Estimates from a network trained on simulations for materials that may not exist (not simulated directly):

ML-r2SCAN+rVV10 gives Bi2PbSe4 in R-3m, No. 166 a formation energy per atom of -0.50 eV per atom. ML-r2SCAN predicts that Y4Hf4Ga3N8 in C2/m has a formation energy per atom of -1.61 eV per atom. ML-r2SCAN+U and HSE06 gives CaZn2F6 in P-31m a high-frequency dielectric constant ε∞ of 2.13. ML-r2SCAN, without spin-orbit coupling, averaged at 300 K, over all directions predicts that LaZn2AgTe4 in I-42m, No. 121 has a ⟨mh*⟩ of 0.59 m_0. ML-r2SCAN gives La3NiC4 in C2/m an incompressibility of 91 GPa. ML-r2SCAN+rVV10 predicts that a Sr(0001) [P6_3/mmc]/Lu(0001) [P6_3/mmc] stack, fit 2 (remark: this method failed a lab check) has an ideal work of separation (W_sep) of 1.46 J m-2. ML-r2SCAN+rVV10 predicts that C19H11BrN2O3 in C222_1, No. 20 has a conduction-band effective mass of 7.3 m_0. ML-r2SCAN predicts that FeIn8Sc7O24 in P6_3/mmc, No. 194 has an average lattice thermal conductivity κL at 300 K without isotope scattering (Boltzmann transport equation, r2SCAN) of 8.8 W/(m·K). ML-r2SCAN gives glassy Fe0.52B0.27W0.21 (remark: a learned potential made the glass) a ρ of 10.70 g/cm^3. ML-r2SCAN with hybrid band edges predicts that amorphous Sc0.6Ca0.4O1.3 on monolayer MoTe2 (remark: a learned potential made the glass; this method failed a lab check) has a conduction-edge offset (Sc0.6Ca0.4O1.3 minus MoTe2) of 2.88 eV. ML-r2SCAN predicts that BeThKN7O in P2_1/c, No. 14 has a conduction-band effective mass of 4.8 m_0. an ML model of a dielectric-dependent hybrid with spin–orbit coupling predicts that the junction between SrHfO3 and Sr0.5Ba0.5HfO3, strained to Ba0.5Sr0.5HfO3 (001) (remark: this method failed a lab check) has an Ec(Ba0.5Sr0.5HfO3) - Ec(SrHfO3) of -0.34 eV. ML-r2SCAN with HSE06 band edges gives Pd2Ga on GaN(000-1) (remark: this method failed a lab check) an n-type Schottky barrier height of 2.08 eV. ML-r2SCAN predicts that InZnTlF6 in Imma, No. 74 (300 K) has a monoisotopic lattice thermal conductivity of 0.88 W/(m·K). ML-r2SCAN+rVV10 with HSE06 band edges gives Co(0001) bonded to YTaO4(−111) an n-type Schottky barrier height of 1.86 eV. ML-r2SCAN+U predicts that Ba2LaCrO6 in C2/m has an estimated bandgap energy of 0.35 eV. ML-r2SCAN with HSE06 band edges gives MgAg on an AlAs(001) substrate (remark: this method failed a lab check) an n-type Schottky barrier height of 0.81 eV. ML-r2SCAN predicts that Li2H26C19S2O16 in P2/c, No. 13 has a high-frequency dielectric constant ε∞ of 2.71. ML-r2SCAN+rVV10 with HSE06 band edges gives ML ZrS2 in contact with Mo(110) (remark: this method failed a lab check) an n-type Schottky barrier height of 0.55 eV. ML-r2SCAN gives SrZn5In9Ga9 in Fmmm an intraband plasma frequency of 5.96 eV. ML-r2SCAN gives Zn3Ho2EuGe9 in P3m1, No. 156 an intraband plasma frequency of 1.98 eV. ML-r2SCAN gives Ni4Ga14Ca2Li in P4/mmm, No. 123 an incompressibility of 81 GPa. ML-r2SCAN+rVV10 predicts that C20H14HgO10 in Pn-3m, No. 224 has a valence-band hole effective mass of 7.7 m_0. ML-r2SCAN+rVV10 with HSE06 band edges predicts that a substitutional selenium impurity at the arsenic site in CdAs2 in I4_122, No. 98 (under the most favorable growth conditions for the defect) (remark: further charges may be stable) has a formation energy (EF = Eg/2) of 0.82 eV. ML-r2SCAN predicts that PtAl9Ca6Sr15 in P4mm, No. 99 has an intraband plasma frequency of 1.92 eV. ML-r2SCAN and r2SCAN+rVV10 predicts that NbCu3Se4 in P-43m, No. 215 has a static k value of 7.3. an ML model of the study of adsorption in HSE06 (starting from r2SCAN+rVV10's structures) gives the (110) surface of In3GaAs4 in P-43m an E_ads(O) from HSE06 of 1.14 eV. ML-r2SCAN+rVV10 with HSE06 band edges predicts that Os(0001) on LiGaO2(010) (β-NaFeO2 structure) has an n-type Schottky barrier height of 1.70 eV. ML-r2SCAN gives ZrTi in P4/mmm, No. 123 a room-temperature resistivity of 59 μΩ-cm. ML-r2SCAN predicts that Zn3V4Ca3S8O8 in C2, No. 5 has a conduction-band effective mass of 3.9 m_0. ML-r2SCAN predicts that YPd2N in P6222 has a formation energy per atom of -0.80 eV per atom. ML-r2SCAN with HSE06 band edges predicts that WRh3 on c-BN(110) (remark: this method failed a lab check) has an n-type Schottky barrier height of 3.06 eV.